Estimated by a model fitted to DFT

formula, theory, remark, work of separation [J/m²]
orthorhombic Cu3Ge(001) on a monoclinic LaNbO4(010) substrate, ML-r²SCAN+rVV10, this method failed a lab check: work of separation, 0.68
hexagonal Hf2S(0001) on a tetragonal Zr3Te(100) substrate, ML-r²SCAN+rVV10, -, 2.98
cubic CoSi(111) on a rhombohedral Th3N4(0001) substrate, ML-r²SCAN+rVV10, this method failed a lab check: work of separation, 2.37
Sc(0001) on a ZnF2(110) substrate, ML-r²SCAN+rVV10, this method failed a lab check: a work of adhesion's change between two substrates, 3.04
orthorhombic Pd3B(001) on a cubic ScNiBi(110) substrate, ML-r²SCAN+rVV10, this method failed a lab check: work of separation, 2.57
β-MoTe2(001) on a monoclinic Nb2O5(001) substrate, ML-r²SCAN+rVV10, this method failed a lab check: work of separation, 0.29
R-3m PdCoO2(01-12) on P63/mmc PtSb(10-10), ML-r²SCAN+rVV10, -, 1.07
tetragonal W5Si3(100) on a CrB-type TaB(010) substrate, ML-r²SCAN+rVV10, -, 3.52